Crystal; Symmetry; Theory; Result
V₆In₃Sn₃Pd₄; P4/mmm; ML-r2SCAN meta-GGA; C13 76 GPa
Mg₄SiAg₂SO₆(011) surface; P2/c; ML-r2SCAN meta-GGA; predicted E_g,surf 1.61 eV